Output of a DFT surrogate (not simulated directly):

Au (001) deposited on trigonal boria-type B₂O₃ (011̄1) by ML-r²SCAN+rVV10 (remark: this method failed a lab check) → work of separation 0.34 J/m2
Al(001) on AlPO4(10−12) (berlinite structure) by ML-r²SCAN+rVV10 (remark: this method failed a lab check) → work of separation 0.42 J/m2
Cd5Se4S (space group R3m), Cd vacancy, in the growth that favours it most by ML-r²SCAN with HSE06 band edges (remark: further charges may be stable) → formation energy for EF in the middle of the band gap 1.76 eV
amorphous 67.9SiO₂-23.5Al₂O₃-8.6TiO₂ (mol%) by ML-r2SCAN meta-GGA (remark: a learned potential made the glass) → E_form -2.99 eV per atom
CdGa₂Br₂F₆ (space group P3̄, #147) by ML-r²SCAN+rVV10 → mh* 5.3 m_0
Li6TcNiAsO10 (space group Pmmn) by ML-r2SCAN meta-GGA → optical permittivity ε_opt 4.30
CsTlZnF4 (space group P21/m) by ML-r2SCAN meta-GGA → modulus of elasticity in shear 7.8 GPa
film of Sn (110) (I4₁/amd) on TiRu (110) (Pm3̄m), lattice match 2 by ML-r²SCAN+rVV10 (remark: this method failed a lab check) → work of separation 2.87 J/m2
amorphous Sc64As36 oxide by ML-r2SCAN meta-GGA (remark: a learned potential made the glass) → E_form -2.94 eV per atom
Cd (0001) deposited on olivine-type Mg₂SiO₄ (100) by ML-r²SCAN+rVV10 with HSE06 band edges → Schottky barrier to the conduction band 3.17 eV
CuPd (110) deposited on rock salt-type CaO (001) by ML-r²SCAN+rVV10 with HSE06 band edges → Schottky barrier to the conduction band 3.01 eV
amorphous Nb97P3 oxide by ML-r²SCAN with HSE06's shift (remark: a learned potential made the glass; this method failed a lab check) → estimated Tauc band gap 4.14 eV